ML estimates.

EuErB2O6 (C2/c) by ML-HSE06 (remark: 4f levels left out) -> predicted band-gap energy 3.06 eV
tetragonal As₂La₄Si (110) surface (I4̄2d) by ML-r2SCAN+rVV10 -> γ_surf 1.09 J/m^2
monoclinic BiFeO₆Sr₂ (P2₁/c), 300 K by ML-r2SCAN+U -> lattice thermal conductivity without isotope scattering 3.04 W/m·K
Sc4Cu8Ni2AgPt6 (P-6m2) by ML-r2SCAN -> formation energy per atom -0.54 eV atom⁻¹